According to ML-r²SCAN, Y3PtC in Cmcm has a room-temperature resistivity of 106 μΩ·cm.
At the ML-r²SCAN level, Zr3Ag2B4 in R-3m, No. 166 shows a room-temperature resistivity of 26.3 μΩ·cm.
According to ML-RPBE, La2Ge2Si(112) in Cmcm, No. 63 has a Cl adsorption energy (RPBE) of -1.90 eV.
At the ML-r²SCAN level, In8YRu(BO3)10 in P-1, No. 2 shows a bulk modulus B0 of 174 GPa.
At the ML-r²SCAN level, Ba2Na2CO8 in P312 shows a hole effective mass mh* of 9.5 m0.
At the ML-GGA-PBEsol level, Cs2Pd2Au(0001) in R-3m, No. 166 shows a surface energy σ of 0.06 J m⁻².
According to ML-r2SCAN+rVV10 with HSE06 band edges, a Li(110)/fluorite-type SrF2(111) stack has a barrier height ΦBn of 1.49 eV.
According to ML-r2SCAN+rVV10 with HSE06 band edges, Ge incorporated on the Sb sublattice (Ge_Sb) in KSb in P21/c, No. 14 (remark: further charges may be stable) has an acceptor level (0/1−) above Ev of 0.83 eV.
At the ML-r²SCAN level, SrPdZn in Pnma, No. 62 shows a plasma energy of 4.23 eV.
At the ML-r2SCAN+D4 level, ordered Nb2Te2.5Se2.5 in I4/mcm, No. 140 shows a bulk modulus B0 of 51.1 GPa.
According to ML-r²SCAN, CsFeIO6(11-22) in P312, No. 149 (from the bulk band edges) has a VBM depth below vacuum of 6.08 eV.
According to ML-r²SCAN, KTlIrF6 in P-31c, No. 163 has an estimated E_gap of 0.48 eV.